| Compound | Symmetry | Case | Functional | Remark | Result |
|---|---|---|---|---|---|
| ScBiS3 | P21/m | at 300 K | ML-r2SCAN+rVV10 | - | lattice thermal conductivity κl in the absence of isotopic disorder 3 W/mK |
| tetragonal Hf2Rh2GaSb (hafnium rhodium gallium antimonide) | I-42d, no. 122 | - | ML-r2SCAN | without LO-TO splitting | maximum zone-center phonon frequency (no LO-TO splitting) 228 1/cm |
| K2RbH6Cl9 | P-1 | (10-4) surface, from the bulk band edges | ML-r2SCAN | - | ionization potential 7.4 eV |
| filled skutterudite EuRu4Sb12 | - | - | ML-r2SCAN | - | plasma frequency ωp 1.7 eV |
| triclinic Ca2V2O7(101) on top of trigonal SnS2(0001) | - | - | ML-r2SCAN+rVV10 with HSE06 band edges | - | valence band step from SnS2 to Ca2V2O7 -0.2 eV |
| amorphous TiO2-doped K2O (16.5 mol% TiO2) | - | - | ML-r2SCAN with HSE06's shift | a learned potential made the glass; this method failed a lab check | estimated Tauc bandgap Eg 3.0 eV |
| AlGaAs (56.25% Al)/InAlP (81.25% In), pseudomorphic on InP(001) | - | - | ML-HSE06 with spin–orbit coupling | this method failed a lab check | conduction band step from Al0.5625Ga0.4375As to In0.8125Al0.1875P -0.2 eV |
| Al0.25Ga0.75As0.0625P0.625Sb0.3125/Al0.25Ga0.75As0.375P0.625, pseudomorphic on GaP(001) | - | - | ML-HSE06 with spin–orbit coupling | this method failed a lab check | conduction band step from Al0.25Ga0.75As0.0625P0.625Sb0.3125 to Al0.25Ga0.75As0.375P0.625 0.2 eV |
| β-K2SO4-type caesium tetrachlorozincate | - | - | ML-r2SCAN+rVV10 | - | mh 2.8 m0 |
| triclinic FeScTaO5 (iron scandium tantalum oxide) | P-1, no. 2 | - | ML-PBEsol+U | without LO-TO splitting | maximum zone-center phonon frequency (no LO-TO splitting) 810 1/cm |
| orthorhombic BaMgVF6 (barium magnesium vanadium fluoride) | Pbcn, no. 60 | (100)-oriented surface | ML-r2SCAN+rVV10 | - | surface energy σ 0.7 J m-2 |
| amorphous Se51Ge32Te17 | - | - | ML-r2SCAN+rVV10 | a learned potential made the glass | mass density (ρ) 4.5 g/cm³ |
| tetragonal Mg30ZnFeO32 (magnesium zinc iron oxide) | P4/mmm, no. 123 | (103)-oriented surface | ML-r2SCAN+U | - | ionization potential 3.3 eV |
| Ba2ZrP2N6 | R3c | - | ML-r2SCAN | - | formation enthalpy -1.3 eV per atom |
| tetragonal Li2AcBS4 | I-42m, no. 121 | - | ML-r2SCAN | - | average electron effective mass 0.5 m0 |
| orthorhombic TiGe6(BH4)4F24 | I222, no. 23 | - | ML-HSE06 | - | estimated bandgap energy 4.8 eV |
| amorphous Ta2O5-TiO2-HfO2 (15.7 mol% TiO2 and 10.4 mol% HfO2, balance Ta2O5) | - | - | ML-r2SCAN | a learned potential made the glass | zero-frequency dielectric constant 20 |
| tetragonal Ba3InSe4Cl | I4/mcm, no. 140 | nitrogen on the selenium site | ML-r2SCAN+rVV10 with HSE06 band edges | further charges may be stable | E(0/-1) - E_VBM 1.4 eV |
| Ir(001)–LiYF4(101) interface | - | - | ML-r2SCAN+rVV10 with HSE06 band edges | - | Schottky barrier to the conduction band 4.9 eV |
| tetragonal NbMgHfFe intermetallic | P4mm, no. 99 | - | ML-r2SCAN | - | plasma frequency ωp 3.4 eV |
| monoclinic CrGe6WN12 | P2_1, no. 4 | - | ML-r2SCAN | - | formation enthalpy -0.1 eV per atom |
| triclinic Al2InSi15Ge2As9 | P-1, no. 2 | - | ML-r2SCAN | - | K0 71 GPa |
| hexagonal La2ThMg3Ge6 (lanthanum thorium magnesium germanide) | P-6m2, no. 187 | - | ML-r2SCAN | - | estimated bandgap energy 0.0 eV |
| In3GaSb4 | P-43m | interstitial Na | an ML model of the study of a defect (r2SCAN+rVV10, against HSE06's band edges) | further charges may be stable | energy of formation of the defect with the Fermi energy at the gap centre, in the growth limit that favours it 0.3 eV |
| rhombohedral Hf8Sc4Ag3Pt6Rh3 | R-3m, no. 166 | - | ML-r2SCAN | - | plasma frequency ωp 2.6 eV |
| Pt3Os/a-ZrO2 | - | - | ML-r2SCAN | a learned potential made the glass; this method failed a lab check | effective workfunction Φ_eff 4.9 eV |
| rhombohedral NbAg3TeSe2S | R3, no. 146 | - | ML-r2SCAN and r2SCAN+rVV10 | - | high-frequency dielectric constant 6.2 |
| NbC4Pt4 | I4/mmm | (411) surface | ML-r2SCAN | - | surface energy σ 1.2 J m-2 |
| 1L BiOBr in contact with Sn(100) | - | - | ML-r2SCAN+rVV10 with HSE06 band edges | this method failed a lab check | Schottky barrier to the conduction band -0.3 eV |
| a-Y0.9Hf0.1O1.55/1L MoS2 interface | - | - | ML-r2SCAN with hybrid band edges | a learned potential made the glass; this method failed a lab check | conduction band step from MoS2 to Y0.9Hf0.1O1.55 3.4 eV |
| ZnS(110) contacted by TiGa3 | - | - | ML-r2SCAN | - | interface energy E_int 0.9 J m-2 |
| amorphous Sc57Hf43 oxynitride with 29% N | - | - | ML-r2SCAN with HSE06's shift | a learned potential made the glass; this method failed a lab check | estimated Tauc bandgap Eg 3.7 eV |